Estimates for ideal, clean interfaces

## lead(001)/Pt-terminated PtCoO2(0001) interface
ML-estimated r2SCAN+rVV10 results
remark: this method has passed no lab check, and failed one on pairs that react
interface separation energy: 3.39 J/m2

## Pnma Co2Si(101) on I4/mmm WSi2(001)
ML-estimated r2SCAN+rVV10 results
work of separation per unit area: 4.81 J/m2

## Cmcm YSi(111) on P4/mbm Nb3Si2(110)
ML-estimated r2SCAN+rVV10 results
work of separation per unit area: 3.16 J/m2

## P63/mmc TaS2(0001) on Pm-3m ScPd3(111)
ML-estimated r2SCAN+rVV10 results
work of separation per unit area: 2.12 J/m2

## zirconium(10-11) on top of tantalum nitride (10-10) (P-6m2)
ML-estimated r2SCAN+rVV10 results
work of separation per unit area: 3.86 J/m2

## P213 RuSi(110) on Fm-3m AgCl(100)
ML-estimated r2SCAN+rVV10 results
work of separation per unit area: 1.22 J/m2

## scandium arsenide (100) on top of platinum diselenide (0001)
ML-estimated r2SCAN+rVV10 results
work of separation per unit area: 0.45 J/m2

## Fm-3m RbBr(100) on Fd-3m Gd2Ti2O7(100)
ML-estimated r2SCAN+rVV10 results
work of separation per unit area: 0.67 J/m2